Surrogate-model predictions

1. orthorhombic Cu$_2$GeTe$_3$(121)/monoclinic MoO$_2$(100) interface: surrogate r²SCAN+rVV10 work of separation W$_{sep}$ 1 J m-2